{"formula": "AlN(000-1)–Er5Si3 interface", "xc": "ML-r2SCAN with HSE06 band edges", "remark": "this method failed a lab check; 4f levels left out", "electron barrier [eV]": 2.43}
{"formula": "InGaAs2(110)–ErH2 interface", "xc": "ML-r2SCAN with HSE06 band edges", "remark": "this method failed a lab check; 4f levels left out", "electron barrier [eV]": -0.23}